Values estimated by a neural network

Calculations on P-3m1 Ta2C(01-11) on P-3m1 MgI2(0001) with ML-r2SCAN+rVV10 with HSE06 band edges (remark: this method failed a lab check) yield an electron barrier of 0.92 eV.
Calculations on LaRu₂(111) [Fd3̄m]/ZnSe(110) [F4̄3m] with ML-r2SCAN+rVV10 with HSE06 band edges (remark: this method failed a lab check) yield an electron barrier of 0.63 eV.
With ML-r2SCAN+rVV10 with HSE06 band edges, we obtain for Cr₂AlC(0001) [P6₃/mmc]/GaN(112̄0) [P6₃mc] (remark: this method failed a lab check) an electron barrier of 0.88 eV.
With ML-r2SCAN+rVV10 with HSE06 band edges, we obtain for W₂B(001) [I4/mcm]/PrNbO₄(110) [C2/c] (remark: this method failed a lab check; 4f levels left out) an electron barrier of 1.32 eV.
With ML-r2SCAN+rVV10 with HSE06 band edges, we obtain for Cu₃Al(100) [Pmmn]/Li₃Sb(111) [Fm3̄m] (remark: this method failed a lab check) an electron barrier of 0.79 eV.
Calculations on Ru₅Si₃(010) [Pbam]/Bi₂Al₄O₉(001) [Pbam] with ML-r2SCAN+rVV10 with HSE06 band edges (remark: this method failed a lab check) yield an electron barrier of 1.54 eV.
With ML-r2SCAN+rVV10 with HSE06 band edges, we obtain for Pm-3m YPd3(110) on Fm-3m CaO(100) (remark: this method failed a lab check) an electron barrier of 2.09 eV.
With ML-r2SCAN+rVV10 with HSE06 band edges, we obtain for I4/mmm NbGa3(001) on P21/m PbTi3O7(001) (remark: this method failed a lab check) an electron barrier of 0.71 eV.
With ML-r2SCAN+rVV10 with HSE06 band edges, we obtain for P6/mmm MgB2(10-11) on P4/nmm AgLaOS(102) (remark: this method failed a lab check) an electron barrier of 0.44 eV.
Calculations on Ir(111) [Fm3̄m]/BAs(110) [F4̄3m] with ML-r2SCAN+rVV10 with HSE06 band edges (remark: this method failed a lab check) yield an electron barrier of 1.25 eV.
Calculations on I4/mmm Pt2Si(101) on F-43m BAs(110) with ML-r2SCAN+rVV10 with HSE06 band edges (remark: this method failed a lab check) yield an electron barrier of 1.45 eV.
Calculations on P42/mnm RuO2(110) on Fm-3m LuN(100) with ML-r2SCAN+rVV10 with HSE06 band edges (remark: this method failed a lab check) yield an electron barrier of 0.79 eV.
Calculations on Ag(111) [Fm3̄m]/ScTaO₄(110) [P2/c] with ML-r2SCAN+rVV10 with HSE06 band edges (remark: this method failed a lab check) yield an electron barrier of 1.86 eV.
Calculations on TiSi₂(010) [Cmcm]/Zn₂PN₃(100) [Cmc2₁] with ML-r2SCAN+rVV10 with HSE06 band edges (remark: this method failed a lab check) yield an electron barrier of 1.61 eV.
Calculations on Tc(0001) [P6₃/mmc]/Si(110) [Fd3̄m] with ML-r2SCAN+rVV10 with HSE06 band edges (remark: this method failed a lab check) yield an electron barrier of 0.49 eV.
Calculations on Pd₇Se₂(001) [P2₁/c]/BaSe₃(001) [P4̄2₁m], coincidence cell 2 with ML-r2SCAN+rVV10 with HSE06 band edges (remark: this method failed a lab check) yield an electron barrier of 0.72 eV.